Estimates only: a machine-learned model predicted what each named method would give, and no value below is a calculation or measurement. Some random noise has been added.

In the surrogate HSE06 description of a monovacancy with one B and one Sn substituted in its first shell in Ge (Fd-3m) (remark: all defects neutral), the total vacancy-dopant binding energy is 0.8 eV.
As for a vacant site bordered by three Sb in substitutional positions in germanium with one Nb atom in an interstitial position attached, the interstitial trapping energy (energy before capture minus energy after, neutral charge states throughout) with surrogate HSE06 comes out at 2.10 eV.
Checked the surrogate HSE06 association energy (energy released on pairing, with all species neutral) for a vacancy left by a missing Si atom directly beside the Cu_Ge substitutional defect in SiGe, ordered as zinc blende (the real alloy is random) and got about 1.4 eV.
The neutral-pair binding energy (positive when the pair is more stable than its separate neutral parts) that surrogate HSE06 assigns to Ga at a site normally held by Ge and an extra F atom between lattice sites side by side in Ge (Fd-3m) is 0.9 eV.
The surrogate HSE06 data give the pairing energy (isolated neutral defects minus neutral pair, positive if bound) for Cd occupying one Ge site adjacent to the S_i defect in SiGe, ordered as zinc blende (the real alloy is random) as 1.45 eV.
For Zn at an interstitial site paired with a single Se atom replacing Si at nearest-neighbour distance in SiGe, the binding energy (separated minus paired, all defects neutral) expected from surrogate HSE06 is 0.62 eV.
Estimated pair stabilization energy (energy saved by combining two neutral defects into a neutral complex) for the Pt_Si substitutional defect directly beside one Ga atom in place of a host Si atom in SiGe (surrogate HSE06): 0.2 eV.
Using surrogate HSE06, we find that the trap binding energy (last interstitial only, all species neutral, positive if trapped) for Li at an interstitial site held at the dopant-decorated vacancy Te2V in silicon is 1.3 eV.
Property: pair binding energy (energy of the isolated neutral defects minus that of the neutral pair); system: Re on a host lattice site and one C atom in place of a host Ge atom side by side in germanium; surrogate HSE06 value: 0.7 eV.
For a system consisting of a vacancy with four Sb on neighbouring lattice sites in Si (Fd-3m) with Pt at an interstitial site attached, the surrogate HSE06 neutral-interstitial binding energy is 1.45 eV.
Next is Si containing interstitial Ru and substitutional Se on the Si site as nearest neighbours (remark: all defects neutral), where surrogate HSE06 puts the defect-defect binding energy at 0.7 eV.
The surrogate HSE06 value of the overall binding energy for the AlZn3V complex in germanium (remark: all defects neutral) is about 2.96 eV.
The value we adopt for the surrogate HSE06 stepwise interstitial binding energy of one Hf atom in an interstitial position held at a monovacancy with three Si substituted in its first shell in Ge (Fd-3m) (remark: all defects neutral) is 3.5 eV.
The table lists the surrogate HSE06 pair binding energy for the H_i defect in the first coordination shell of one La atom in place of a host Si atom in silicon (remark: all defects neutral) as 2.4 eV.
Note on SiGe (F-43m) containing substitutional Sr on the Si site and one Hf atom in an interstitial position as nearest neighbours: neutral-state binding energy with surrogate HSE06 is about 2.6 eV.
The surrogate HSE06 pair binding strength (energy by which the neutral pair lies below its separate neutral constituents) for a complex of the Au_Ge substitutional defect and Li substituting for Ge at nearest-neighbour separation in SiGe is about 0.4 eV.
